## IrAl$_6$In$_4$TlO$_{18}$ in P312
ML-DFT-HSE06 results
predicted band-gap energy: 1.9 eV

## CdTl$_9$SrI$_7$Br$_6$ in P$\bar{1}$
ML-DFT-HSE06 results
predicted band-gap energy: 3.0 eV

## UPuBa$_2$KS$_8$ in Cc
ML-DFT-HSE06 results
predicted band-gap energy: 1.3 eV

## Ba4Sb2S in I-42d
ML-DFT-HSE06 results
predicted band-gap energy: 1.5 eV

## Co$_2$Zn$_3$Be$_{10}$O$_{20}$ in P$\bar{3}$m1
ML-GW (G0W0@r²SCAN) results
predicted band-gap energy: 1.4 eV

## Mg$_3$Te$_2$Se in Cc
ML-GW (G0W0@r²SCAN) results
predicted band-gap energy: 4.1 eV

## Fe$_6$Ca$_4$O$_{13}$ in I$\bar{4}$3m
ML-DFT-HSE06 results
predicted band-gap energy: 4.0 eV

## Cu2HgSiTe4 in I-4
ML-HSEsol results
predicted band-gap energy: 1.0 eV

## MgTa5Ir6 in Immm
ML-DFT-HSE06 results
predicted band-gap energy: 0.0 eV

## Al4SiS8 in F-43m
an ML model of an optimally tuned hybrid with spin-orbit coupling results
predicted band-gap energy: 2.2 eV

## Bi$_3$InBa$_3$ in P6$_3$/m
ML-DD-r²SCANH with spin-orbit coupling results
predicted band-gap energy: 0.8 eV

## N$_2$H$_8$K$_{10}$LiZn$_6$RhF$_{28}$ in P1
ML-DFT-HSE06 results
predicted band-gap energy: 4.4 eV

## Pb$_3$Se$_2$I$_2$ in C2/m
ML-DFT-HSE06 results
predicted band-gap energy: 1.7 eV

## Zn$_3$FrF$_9$ in P6/mmm
ML-DFT-HSE06 results
predicted band-gap energy: 0.0 eV

## Ta4NbIr5 in P4/mmm
ML-DFT-HSE06 results
predicted band-gap energy: 0.0 eV

## ZnSe$_2$ in P4$_1$2$_1$2
ML-DFT-HSE06 results
predicted band-gap energy: 2.1 eV

## Ti$_4$Na$_2$Cl$_9$O$_3$ in P$\bar{1}$
ML-DFT-HSE06 results
predicted band-gap energy: 1.8 eV

## MnTl$_2$SiTe$_4$ in I$\bar{4}$2m
ML-DFT-HSE06 results
predicted band-gap energy: 1.1 eV

## Eu$_2$Sr$_2$NiCl$_{10}$ in P4cc
ML-DFT-HSE06 results
predicted band-gap energy: 2.4 eV

## AgGeNbO$_5$ in C2/c
an ML model of an optimally tuned hybrid with spin-orbit coupling results
predicted band-gap energy: 3.9 eV

## NiPbSe$_2$ in R$\bar{3}$m
ML-DFT-HSE06 results
predicted band-gap energy: 0.0 eV

## Ga$_2$FeS$_5$ in Pmn2$_1$
ML-DD-RSH-CAM with spin-orbit coupling results
predicted band-gap energy: 2.1 eV

## KB15N15(N3) in Pm
ML-DFT-HSE06 results
predicted band-gap energy: 4.9 eV

## Na2Ce3C3O3 in C2/m
ML-DFT-HSE06 results
predicted band-gap energy: 0.0 eV